# Properties predicted by machine learning for possibly hypothetical materials

Ag2Ga2TeS3 [C2] by ML-DFT (r2SCAN) → effective mass of electrons 0.163 m_e